These calculated values have been blurred a little, so none is exact.

We report the approximate r2SCAN impurity energy in bulk Si₀.₅Ge₀.₅ relative to bulk silicon for C in place of Ge or Si at the interface of Si0.5Ge0.5 on Si(110) (1.19×10¹⁴ per cm²) (remark: the alloy is an ordered stand-in) as about -0.1 eV.
With the approximate r2SCAN functional, the impurity transfer energy from bulk GaAs to bulk In₀.₅Ga₀.₅P for N incorporated on As or P sites at the In₀.₅Ga₀.₅P/GaAs(001) heterojunction interface (1.56×10¹⁴ cm⁻²) works out to about -0.3 eV.
In the case of Zn incorporated on Ga or In sites at the In₀.₂₅Ga₀.₇₅N/GaN(0001) heterojunction interface (2.85×10¹⁴ cm⁻²), the impurity transfer energy from bulk GaN to bulk In₀.₂₅Ga₀.₇₅N from approximate r2SCAN is -0.12 eV.
If approximate HSE06 is used for S in place of Ge or Si at the interface of Si0.5Ge0.5 on Si(001) (1.69×10¹⁴ per cm²) (remark: the alloy is an ordered stand-in), the resulting impurity energy in bulk Si₀.₅Ge₀.₅ relative to bulk silicon is -0.11 eV.
Checked the approximate r2SCAN impurity energy in bulk Si₀.₇₅Ge₀.₂₅ relative to bulk silicon for an interstitial F atom at the Si₀.₇₅Ge₀.₂₅-on-Si(110) interface (1.19×10¹⁴ cm⁻²) (remark: the alloy is an ordered stand-in) and got about -0.04 eV.
Note that the approximate HSE06 impurity energy in bulk Si₀.₅Ge₀.₅ relative to bulk germanium for Ga in place of Ge or Si at the interface of Si0.5Ge0.5 on Ge(001) (1.55×10¹⁴ per cm²) (remark: the alloy is an ordered stand-in) is about 0.22 eV.
We consider an interstitial F atom at the Si₀.₅Ge₀.₅-on-Ge(001) interface (1.55×10¹⁴ cm⁻²) (remark: the alloy is an ordered stand-in), for which the approximate r2SCAN impurity energy in bulk Si₀.₅Ge₀.₅ relative to bulk germanium is -0.1 eV.
The approximate r2SCAN result for the impurity transfer energy from bulk GaN to bulk AlN of Te in place of N at the interface of AlN on GaN(0001) (2.85×10¹⁴ per cm²) is about 1.24 eV.
The approximate r2SCAN functional places the impurity transfer energy from bulk GaAs to bulk In₀.₂₅Ga₀.₇₅As for B incorporated on Ga or In sites at the In₀.₂₅Ga₀.₇₅As/GaAs(001) heterojunction interface (1.56×10¹⁴ cm⁻²) at about -0.23 eV.
For the impurity transfer energy from bulk GaAs to bulk In₀.₂₅Ga₀.₇₅As of Sc incorporated on Ga or In sites at the In₀.₂₅Ga₀.₇₅As/GaAs(001) heterojunction interface (1.56×10¹⁴ cm⁻²), approximate HSE06 yields -0.45 eV.
The value we adopt for the approximate r2SCAN partitioning energy (bulk Si minus bulk Si₀.₇₅Ge₀.₂₅) of Tl substituting for Ge or Si at the Si/Si₀.₇₅Ge₀.₂₅(001) interface (1.66×10¹⁴ cm⁻²) (remark: the alloy is an ordered stand-in) is 0.08 eV.
For Bi incorporated on As or P sites at the In₀.₅Ga₀.₅As/InP(001) heterojunction interface (1.43×10¹⁴ cm⁻²), the approximate HSE06 impurity transfer energy from bulk InP to bulk In₀.₅Ga₀.₅As is about -0.04 eV.
Result for Ge incorporated on Al or In sites at the In₀.₅Al₀.₅As/InP(001) heterojunction interface (1.43×10¹⁴ cm⁻²), approximate r2SCAN level, impurity transfer energy from bulk InP to bulk In₀.₅Al₀.₅As: -0.07 eV.
